Surrogate-model predictions

formula & functional & remark & work of separation per unit area [J/m²] \\
\hline
Ta2GaC(0001)/HfTe2(0001) & estimated r2SCAN+rVV10 & - & 1.45 \\
ZrW2(100)/TiIr3(110) & estimated r2SCAN+rVV10 & - & 6 \\
Im-3m K(110) on P4/mbm RbAlF4(001) & estimated r2SCAN+rVV10 & this method failed a lab check: work of separation & 0.27 \\
AlSb(110)/KLaO2(10-14) & estimated r2SCAN+rVV10 & - & 0.77 \\